Machine-learning estimates, not calculations

ZrSiO4 (I41/amd), K on Zr's site next to Si on O's site / ML-estimated HSE06 / neutral-state association energy 8.1 eV
A-La2O3, Ca in place of one La atom next to a Li interstitial / ML-estimated HSE06 / complex binding energy, Ca_La(-1) + Li_i(-1) → Ca_La–Li_i(-2) 0.07 eV
HfSiO4 (I41/amd), complex of a La atom occupying a Hf site and a N_O substitution / ML-estimated HSE06 / defect-pair binding energy for La_Hf(-1) + N_O(+4) → La_Hf–N_O(+3) 1.89 eV
rutile (TiO2), defect pair of a vanadium interstitial and a Zr-for-Ti substitution / ML-estimated HSE06 / E_bind for (Zr_Ti–vanadium_i)^{•••} formed from Zr_Ti^{×} + vanadium_i^{•••} (positive = bound) 0.09 eV
sinoite (Si2N2O), oxygen atom occupying a nitrogen site next to tin at a silicon site / ML-estimated HSE06 / complex binding energy for total charge +1 0.46 eV
monoclinic ZrO2 (P21/c), W replacing a Zr atom beside a C_O substitution / estimated HSE06 / defect-pair binding energy for C_O(+4) + W_Zr(+2) → C_O–W_Zr(+6) -0.52 eV
zinc-blende AlAs, vacancy on the Al sublattice and Ca substituting for Al side by side / estimated HSE06 / binding energy (positive if they attract) (Ca_Al(+1) + v_Al(0) → Ca_Al–v_Al(+1)) 1.23 eV
alpha-quartz SiO2, complex of carbon replacing a silicon atom and copper replacing a silicon atom / ML-HSE06 / binding energy (positive if they attract) (C_Si(+1) + Cu_Si(0) → C_Si–Cu_Si(+1)) 1.38 eV
wurtzite AlN, complex of substitutional W on the Al site and the Na interstitial at nearest-neighbour separation / ML-HSE06 / Fermi-level-dependent binding energy at mid-gap -0.29 eV
bixbyite In2O3, Hf at a site normally held by In paired with a vacant In site at nearest-neighbour distance / ML-predicted HSE06 / neutral binding energy 1.26 eV
cubic Sc2O3 (Ia-3), C_Sc-O_i complex / ML-estimated HSE06 / binding energy of the complex formed via C_Sc(-1) + O_i(-2) → C_Sc–O_i(-3) 0.65 eV
CuAu-I ordered InGaAs2, K occupying one In site next to Na occupying one In site, an ordered alloy / ML-predicted HSE06 / association energy for K_In(0) + Na_In(-1) → K_In–Na_In(-1) 0.49 eV